Surrogate-model predictions

Q: What does estimated r²SCAN+rVV10 give for I4/mmm TiAl3(001) on P4/mbm V3B2(100)?
A: The ideal work of separation is 4.62 J/m2.

Q: What does estimated r²SCAN+rVV10 give for rock-salt TbTe(100) on top of cubic BaO(100) (remark: this method failed a lab check: work of separation)?
A: The ideal work of separation is 0.46 J/m2.